Approximate values from a learned model for possibly hypothetical materials (not first-principles results).

Q: What does ML-DD-r2SCANH with spin-orbit coupling give for Cr2Ca7K2Te7Se4 (#166)?
A: The estimated electronic band gap is 1.22 eV.

Task: estimate the ML-DFT (r2SCAN) result for As2AuC (#139).
Answer: direction-averaged coefficient of linear thermal expansion (CLTE) at 300 K 14.0 ppm/K

Task: estimate the ML-DFT (r2SCAN) result for amorphous Au40Fe43B9Nb8 (remark: a learned potential made the glass; the modulus is about 15% above a fully relaxed glass's).
Answer: Young modulus 93 GPa

Task: estimate the ML-r2SCAN+rVV10 result for SnZn3Rb2Se6 (#61) (temperature: 300).
Answer: Tr(κ_L)/3 of the isotopically pure material at 300 K (BTE, r2SCAN functional) 0.51 W/m·K

Task: estimate the ML-RPBE result for SnCu2TeS2(100) (#44).
Answer: DFT-RPBE CO adsorption energy -0.44 eV

Q: What does ML-DFT (r2SCAN) give for the (130) surface of Ba6La2Tb3IrO15 (Cmc21) (remark: 4f levels left out)?
A: The ionisation energy is 2.33 eV.

Q: What does ML-DFT (r2SCAN) give for NaAsTeO6 (#163) (absolute temperature 300 K)?
A: The monoisotopic lattice thermal conductivity is 10.8 W/m·K.

Q: What does ML-r2SCAN+rVV10 give for MnNiSe2 (#123)?
A: The plasma frequency is 2.08 eV.

Q: What does ML-DFT (r2SCAN) give for Ti2Al10O19(010) (#36)?
A: The γ_surf is 1.49 J m-2.

Q: What does ML-DFT (r2SCAN) give for PbS2 (P213)?
A: The shear modulus is 8.8 GPa.

Q: What does ML-DFT (r2SCAN) give for AlIrCoMn (#216)?
A: The shear modulus is 104 GPa.

Q: What does ML-r2SCAN+rVV10 give for a ZrSiS contact to PdSe2 monolayer?
A: The work per unit area to rigidly separate the interface is 0.28 J m-2.

Q: What does ML-r2SCAN+rVV10 with HSE06 band edges give for the Sb2TeSe2(0001) [R3m]/HfO2(110) [Fm-3m] interface?
A: The valence band step from HfO2 to Sb2TeSe2 is 1.50 eV.

Q: What does ML-r2SCAN+U give for PbHgB2O6 (#148) (remark: without LO-TO splitting)?
A: The maximum zone-center phonon frequency (no LO-TO splitting) is 1195 cm⁻¹.

Task: estimate the ML-DFT (r2SCAN) result for RuSi (P213).
Answer: m_e* 2.10 mₑ

Task: estimate the ML-DFT (r2SCAN) result for PtNiO3 (#12).
Answer: m_e* 1.48 mₑ